formula & space group & case & method & remark & result \\
\hline
LaNdTeS2 & P1 & - & ML-BEEF-vdW & 4f levels left out & estimated direct band gap 1.29 eV \\
CaMn$_{3}$(P$_{2}$O$_{7}$)$_{2}$ & P2$_{1}$/c & - & ML-r²SCAN+U shifted to the HSE06 gap & - & n(0) 1.68 \\
Cs$_{2}$NbAtCl$_{5}$ & Fmm2 & - & ML-r²SCAN+rVV10 shifted to the HSE06 gap & - & photon energy hν at the 10 per micron onset of direct absorption 2.91 eV \\
K$_{4}$Bi$_{2}$AsP & P2/m & - & ML-r²SCAN+rVV10 & - & minimum lattice contribution to the thermal conductivity 0.321 W/(m K) \\
Ni5TeSe2 & I4/mmm & - & ML-r²SCAN+rVV10 & - & A$_{U}$ 1.45 \\
NpPaMnO$_{8}$F & P3m1 & - & ML-r²SCAN & - & VB1–VB2 splitting in the spin channel of the VBM 0.053 eV \\
FeSiNiP$_{12}$C & P4/nmm & - & ML-r²SCAN & - & 650 nm reflectance 47.0 % \\
K$_{4}$SnCl$_{2}$O$_{3}$ & I4/mmm & - & ML-r²SCAN shifted to the HSE06 gap & - & n at 589 nm 1.64 \\
Ta$_{2}$SnN & P4/nmm & - & ML-r²SCAN+rVV10 & - & B 139 GPa \\
GaMnS$_{3}$ & Pnma & - & ML-r²SCAN & - & average phonon frequency ⟨ω⟩ 219 cm⁻¹ \\
Cu$_{3}$ZrO$_{5}$ & P2$_{1}$/c & at a temperature of 300 K & ML-r²SCAN & - & τ$_{median}$ of heat-conducting phonons 10.0 ps \\
BaMg$_{3}$In$_{2}$ & P6$_{3}$/mmc & - & ML-r²SCAN & - & absorptive part of the interband relative permittivity at 5 eV 2.58 \\
ScW2Al4 & I4/mmm & - & ML-r²SCAN & - & cohesive energy per atom 5.20 eV per atom \\
K$_{6}$H$_{4}$Se & Cmcm & - & ML-r²SCAN+SOC & - & r2SCAN E$_{g}$ w/ SOC 3.07 eV \\
NiPdZr$_{2}$ & P$\bar{3}$m1 & - & ML-r²SCAN & - & absorptive part of the interband relative permittivity at 3 eV 14.4 \\
NdSc$_{2}$CoCu$_{9}$Ir$_{4}$ & P$\bar{3}$m1 & - & ML-r²SCAN & 4f moments left out & absolute value of the spin polarization at E$_{F}$ 1.3 % \\